These calculated values have been blurred a little, so none is exact.

Using approximate HSE06 + SOC, we find that the segregation energy from the bulk for Al substituting for Ge in plane 5 (site 3, 3 Ge and 1 Si neighbors) at the a-Ti₀.₅₀(Si,Ge)0.50/Si₀.₅Ge₀.₅ interface, sample 9 is -0.48 eV.
With approximate r2SCAN (VASP, relaxed, spin orbit: False), the segregation energy from the bulk for In-doped a-Ti₀.₅₀Si₀.₅₀/Si contact sample 5 (dopant on Si site 4, layer 3, coordination: 1 Ti + 4 Si) is about -1.3 eV.
The segregation energy from the bulk obtained with approximate HSE06 + SOC for Sb-doped a-Co₀.₅₀Si₀.₅₀/Si contact sample 1 (dopant on Si site 2, layer 1, coordination: 3 Co + 4 Si) is about -0.49 eV.
Note on Se-doped a-Ti₀.₅₀Si₀.₅₀/Si contact sample 11 (dopant on Si site 3, layer 2, coordination: 3 Ti + 3 Si): segregation energy from the bulk with approximate HSE06 + SOC is -1.9 eV.
Using approximate r2SCAN (Ansatz, unrelaxed, spin orbit: False), we find that the segregation energy from the bulk for In substituting for Ge in plane 2 (site 3, 2 Ge and 2 Si neighbors) at the a-Ti₀.₅₀(Si,Ge)0.50/Si₀.₅Ge₀.₅ interface, sample 9 is -0.84 eV.
Note that the approximate r2SCAN (Ansatz, on VASP's structure) segregation energy from the bulk for P substituting for Ge in plane 2 (site 3, 1 Ge and 3 Si neighbors) at the a-Ti₀.₃₃(Si,Ge)0.67/Si₀.₅Ge₀.₅ interface, sample 3 is -0.7 eV.
The approximate r2SCAN (VASP, relaxed) result for the segregation energy from the bulk of substitutional Sb on Si site 5 (1 Ti and 4 Si neighbours) in plane 1 of the a-Ti₀.₅₀Si₀.₅₀/Si contact (wide sample 6) is -0.40 eV.
For B for Ge in plane 2 (site 3, with 1 Ge and 3 Si as neighbours) at a contact of amorphous Ti0.33(Si,Ge)0.67 on Si0.5Ge0.5, sample 1, we find the approximate r2SCAN (VASP, relaxed) segregation energy from the bulk to be -0.14 eV.
Within the approximate r2SCAN (VASP, unrelaxed, k points: 4) approximation, the segregation energy from the bulk for P_Si at the a-Ti₀.₃₃Si₀.₆₇/Si contact (plane 5, site 1, 4 Si neighbours, sample 1) takes the value -0.7 eV.
At the approximate r2SCAN (VASP, relaxed, spin orbit: False) level, the segregation energy from the bulk for the Sn impurity occupying Si site 11 in the amorphous Ti₀.₆₂Si₀.₃₈ contact film on Si (sample 2, neighbouring atoms: 6 Ti and 2 Si) is about 0.62 eV.
Method: approximate HSE06 (VASP, unrelaxed); property: segregation energy from the bulk; structure: aluminum replacing silicon at site 1 (surrounded by 1 Ge and 3 Si) in atomic layer 4 of sample 3 of an amorphous Ti₀.₅₀(Si,Ge)0.50 contact on Si₀.₅Ge₀.₅; value: about -0.09 eV.
Estimated segregation energy from the bulk for substitutional B on Si site 2 (3 Ti and 3 Si neighbours) in plane 1 of the a-Ti₀.₅₀Si₀.₅₀/Si contact (wide sample 4) (approximate HSE06 + SOC): -1.5 eV.
Note on As_Si at the a-Ti₀.₅₀Si₀.₅₀/Si contact (plane 3, site 4, 4 Si neighbours, sample 14): segregation energy from the bulk with approximate r2SCAN (Ansatz, on VASP's structure) is about -0.99 eV.
Applied to Sb_Si at the a-Mo₀.₃₃Si₀.₆₇/Si contact (plane 3, site 1, 4 Si neighbours, sample 4), approximate HSE06 + SOC gives the segregation energy from the bulk as about -0.9 eV.
